Na3MoN3 [Cc, #9] by ML-r2SCANh => estimated band gap E_g 2.57 eV